## (10-12)-oriented trigonal Hf-Cu-Ir-Rh compound Hf9Cu2Ir3Rh4 surface in P-3m1
ML-r2SCAN results
work function φ: 4.00 eV

## orthorhombic yttrium gold oxide (Y3AuO) in Cmcm, (0 4 1) slab
ML-r2SCAN results
work function φ: 3.19 eV